These notes report only estimates from a machine-learned model of what the named methods would give, not calculations or measurements. Some random noise has been added.

Checked the surrogate HSE06 neutral complex binding energy for the Sb-on-Si substitution and a substitutional Br atom side by side in Si and got 0.98 eV.
The neutral-interstitial binding energy obtained with surrogate HSE06 for the defect in Ge (Fd-3m) made by adding an interstitial Li atom to a dopant-vacancy complex of composition Al4V is 0.88 eV.
Surrogate HSE06 puts the vacancy-dopant cluster binding energy (amount by which the neutral cluster lies below all its isolated neutral parts) for the vacancy-centred Si2V cluster in germanium at about 0.2 eV.
Within surrogate HSE06, the total complex binding energy (summed formation energies of the neutral constituents minus that of the neutral cluster) for a vacancy decorated with one In and three Al on adjacent substitutional sites in germanium comes to 2.47 eV.
With surrogate HSE06, the defect-defect binding energy for SiGe containing the Zn-on-Si substitution and Nb at an interstitial site as nearest neighbours (remark: all defects neutral) is 2.00 eV.
